Estimated by a model fitted to DFT

NbP(001) (I4₁md) on an Au(111) (Fm3̄m) substrate by surrogate r2SCAN+rVV10 → work per unit area to separate the interface into two free surfaces 3.58 J m⁻²
FeSn(0001) (P6/mmm) on a MgSe(100) (Fm3̄m) substrate by surrogate r2SCAN+rVV10 (remark: this method failed a lab check: work of separation) → work per unit area to separate the interface into two free surfaces 0.95 J m⁻²
Hf₃AlN(001) (Cmcm) on a CdP₂(100) (Pna2₁) substrate by surrogate r2SCAN+rVV10 (remark: this method failed a lab check: work of separation) → work per unit area to separate the interface into two free surfaces 1.87 J m⁻²
SnTe(111) (Fm3̄m) on a Cs₂TeBr₆(111) (Fm3̄m) substrate by surrogate r2SCAN+rVV10 → work per unit area to separate the interface into two free surfaces 0.22 J m⁻²
R-3m Bi(01-15) on P42/mnm NiF2(100) by surrogate r2SCAN+rVV10 (remark: this method failed a lab check: work of separation) → work per unit area to separate the interface into two free surfaces 0.36 J m⁻²
SrHg(110) (Pm3̄m) on a TmN(100) (Fm3̄m) substrate by surrogate r2SCAN+rVV10 (remark: this method failed a lab check: work of separation) → work per unit area to separate the interface into two free surfaces 1.16 J m⁻²
Ca(001) on TaN(11−20) (ε-TaN structure) by surrogate r2SCAN+rVV10 (remark: this method has passed no lab check, and failed one on pairs that react) → reversible work per unit area to separate the interface into two free surfaces 2.2 J m⁻²
Th(100) (Fm3̄m) on an Y₂C(0001) (R3̄m) substrate by surrogate r2SCAN+rVV10 → work per unit area to separate the interface into two free surfaces 1.77 J m⁻²
TiTc(100) (Pm3̄m) on a HgCdO₂(111̄) (C2/m) substrate by surrogate r2SCAN+rVV10 (remark: this method failed a lab check: work of separation) → work per unit area to separate the interface into two free surfaces 4.63 J m⁻²
ZnSnP₂(100) (I4̄2d) on a SrTiO₃(110) (Pm3̄m) substrate by surrogate r2SCAN+rVV10 → work per unit area to separate the interface into two free surfaces 0.67 J m⁻²
Co(0001) on WO3(010) (monoclinic tungsten trioxide structure) by surrogate r2SCAN+rVV10 (remark: this method failed a lab check: a work of adhesion's change between two substrates) → reversible work per unit area to separate the interface into two free surfaces 1 J m⁻²
NiSi₂(110) (Fm3̄m) on a Bi₃Se₄(0001) (R3̄m) substrate by surrogate r2SCAN+rVV10 → work per unit area to separate the interface into two free surfaces 0.39 J m⁻²
PdGe(111) (Pnma) on a Hf(0001) (P6₃/mmc) substrate by surrogate r2SCAN+rVV10 → work per unit area to separate the interface into two free surfaces 3.87 J m⁻²
TbAs(100) (Fm3̄m) on a Ti₄O₅(001) (I4/m) substrate by surrogate r2SCAN+rVV10 → work per unit area to separate the interface into two free surfaces 1.46 J m⁻²
YSi₂(101) (I4₁/amd) on a NdSe(100) (Fm3̄m) substrate by surrogate r2SCAN+rVV10 → work per unit area to separate the interface into two free surfaces 1.37 J m⁻²
Fd-3m Co3O4(110) on Fd-3m Ge(110) by surrogate r2SCAN+rVV10 → work per unit area to separate the interface into two free surfaces 2.06 J m⁻²
rock salt-structured VC(110)/Na(110) interface by surrogate r2SCAN+rVV10 (remark: this method has passed no lab check, and failed one on pairs that react) → reversible work per unit area to separate the interface into two free surfaces 1.82 J m⁻²
Na₃P(101̄0) (P6₃/mmc) on a CdCl₂(0001) (R3̄m) substrate by surrogate r2SCAN+rVV10 → work per unit area to separate the interface into two free surfaces 0.25 J m⁻²
In(101) on Ta-ended Ta2B(001) (CuAl2 structure) by surrogate r2SCAN+rVV10 (remark: this method has passed no lab check, and failed one on pairs that react) → reversible work per unit area to separate the interface into two free surfaces 2.6 J m⁻²
KPrO₂(0001) (R3̄m) on a Cu₃AsS₄(010) (Pmn2₁) substrate by surrogate r2SCAN+rVV10 → work per unit area to separate the interface into two free surfaces 0.54 J m⁻²
Te(101̄0) (P3₁21) on a BaZrN₂(001) (P4/nmm) substrate by surrogate r2SCAN+rVV10 → work per unit area to separate the interface into two free surfaces 0.6 J m⁻²
fluorite-structured CoSi₂(111)/Al₃Sc(111) interface by surrogate r2SCAN+rVV10 (remark: this method has passed no lab check, and failed one on pairs that react) → reversible work per unit area to separate the interface into two free surfaces 2.7 J m⁻²
La-ended X1 oxyorthosilicate-structured La₂SiO₅(010)/Pd(001) interface by surrogate r2SCAN+rVV10 (remark: this method failed a lab check: a work of adhesion's change between two substrates) → reversible work per unit area to separate the interface into two free surfaces 1.11 J m⁻²
Na(110) (Im3̄m) on a ZnAl₂S₄(110) (Fd3̄m) substrate by surrogate r2SCAN+rVV10 (remark: this method failed a lab check: work of separation) → work per unit area to separate the interface into two free surfaces 0.85 J m⁻²